ML estimates (not first-principles results):

ML-r2SCAN shifted to the HSE06 gap run on monoclinic La4Cr3WN12 (P21/m, monoclinic) finished: long-wavelength refractive-index anisotropy = 0.177